Estimates, from a fitted model

For each compound: ML-estimated band gap E_g [eV]; ML-estimated dielectric constant; ML-estimated compression modulus [gigapascals]; ML-estimated nanoindentation hardness [GPa]; ML-estimated volume per atom [Å³ per atom]
CsNd₂CuSe₄: 1.57 13.5 44.1 2.16 28.5
Co₂WSeO₇: 2.92 11.1 78 4.53 12.56
Pr₂Nd₂CdPb₂O₁₁: 2.50 23.4 135 6.2 14.62
Zn₀.₉₉Hf₀.₀₁S: 3.63 8.4 76 1.97 19.90
Ba₃Sn₀.₂Bi₂.₈Se₈: 0.88 57 38.8 1.15 30.8
GaInP₁.₁₈As₀.₈₂: 1.53 12.8 74 5.8 23.6
Zn₀.₄Cd₀.₆Cu₂SnS₄: 1.38 10.9 68 2.76 20.8
La0.01Y1.99SeO2: 3.67 13.1 113 6.0 17.21
ZnMg₅O₆: 6.32 10.9 159 9.1 9.40
Cu₂ZnSn₀.₁₅Si₀.₈₅S₄ (space group I4̄, tetragonal): 2.62 8.8 90 4.19 18.45
Pb0.32Ni0.08Ca0.3Sr0.3MoO4: 2.89 13.7 75 3.73 14.03
Na₂Eu₂Ho₂Zn₂O₉: 3.31 16.0 110 7.4 13.15
YbGd₆AsS₁₃: 2.00 18.5 73 3.11 22.1
Rb₂Te₃W₃O₁₆: 3.62 23.7 47.9 3.74 15.45
NaBi(TaSe₃)₂ (space group P2₁/c, monoclinic): 0.48 39.4 43.6 1.92 24.3
Fe0.8Mn0.2Sb2Te: 0.20 29.6 47.7 2.41 24.8